# Properties predicted by machine learning for materials that may not exist (not calculations)

RbK2AlAs2 (Ibam) | ML-r2SCAN+rVV10 | hole effective mass: 1.40 m_0
TeO2 (P4_12_12), Bi on the Te site | an ML model of the study of a defect (r2SCAN, against HSE06's band edges) (remark: further charges may be stable) | defect formation energy at mid-gap under the most favorable growth conditions: 0.42 eV
ErH2/GaSb (001) | ML-DFT-r2SCAN | interfacial energy per unit area (γ_int): 0.23 J/m²
amorphous Al-Nb (30 at.% Nb, balance Al, 2.656 g/cm3) | ML-r2SCAN+rVV10 (remark: a learned potential made the glass) | formation energy E_f: 0.07 eV per atom
Ba0.5Sr0.5TiO3/LaScO3 on KTa0.5Nb0.5O3(001) | an ML model of a dielectric-dependent hybrid + SOC (remark: this method failed a lab check) | conduction band discontinuity ΔEc (positive if higher in LaScO3): 2.70 eV
Cs2NaInP2 (Ibam) | ML-r2SCAN+rVV10 | hole effective mass: 1.36 m_0
Ti4Mo2C3Ga3 (C2/c) | ML-DFT-r2SCAN | estimated VBM–CBM gap: 0.00 eV
Tm2MnGeS3O3 (P-1) | ML-r2SCAN+U | formation energy: -2.37 eV per atom